Approximate values from a learned model (not calculations).

Calculations on a-Hf25.7Zr5.3Ti2.3O66.7 with ML-DFT (r2SCAN) (remark: a learned potential made the glass) yield a static dielectric constant of 20.5.
With ML-DFT (r2SCAN), we obtain for amorphous Ta55Ti26Al16B3 oxide (remark: a learned potential made the glass) a static dielectric constant of 17.8.